Estimates, from a fitted model

For each compound: ML-estimated photoelectric work function [eV]; ML-estimated highest zone-centre phonon frequency [cm⁻¹]; ML-estimated formation enthalpy [eV/atom]; ML-estimated elastic modulus [GPa]
CaGa3H4N5: 4.53 2368 -0.55 95
OsK₂I₆: 4.81 198 -0.74 14.5
NiB₆: 5.41 1103 -0.12 324
Cu₆Pt₅: 5.19 245 -0.12 191
VGe₂: 4.64 288 -0.17 252
AlS: 5.64 478 -1.2 53
FeCsP (space group No. 129): 2.12 400 -0.51 38.7
Ni₁₂Mn₂Si₇: 4.75 427 -0.52 208
CuZnSeF: 5.46 329 -1.2 60
Rb₁.₉₉Cs₀.₀₁Te (space group No. 62): 2.70 91.5 -1.2 14.1
TlBi₀.₂₆Sb₀.₇₄Te₂: 4.77 120 -0.23 49.6
Lu₂MgGe₂: 3.83 264 -0.78 142
OsCs₂Cl₆: 5.19 355 -1.5 15.6
La₀.₁₁Sr₀.₈₉B₆ (space group No. 221): 2.90 1242 -0.47 265
Tm0.2Nd0.8: 3.18 125 -0.06 46.7
Pb3Te4: 4.89 110 -0.27 44.6
La₀.₆₄Ca₀.₃₆B₆: 2.69 1169 -0.47 320
ZrS₀.₇₉Se₁.₂₁: 5.27 311 -1.6 60
Ti₂.₆₀₄Mn₀.₂₀₇Al₁.₁₇₃Si₀.₀₁₆: 4.23 368 -0.31 161
Zn₁.₅Sn₀.₅N₂: 4.76 695 -0.12 180
NbAg₃Se₄: 4.98 289 -0.45 29.0
TiGe: 4.20 335 -0.68 196
W₃B (space group No. 63): 4.56 520 -0.18 442
La₁.₈Sm₀.₂O₃: 3.70 548 -3.7 130
Zr₀.₈Pt₀.₂: 3.68 219 -0.55 103
Hf₀.₇₃₆Zr₀.₁₈₄Se: 3.83 229 -1.4 171
Ce₀.₈Pr₀.₂B₆.₂: 2.52 1295 -0.53 283
MgPr₂Si₂ (space group No. 127): 3.29 332 -0.73 119
SiH₆CBr₃N: 4.80 2990 -0.55 12.3
SbAsS3: 5.20 374 -0.24 33.7
Al₄Mn₃Er₆: 3.44 279 -0.33 103
Pr₀.₅₂Sr₀.₄₈B₆ (space group No. 221): 2.63 1183 -0.44 315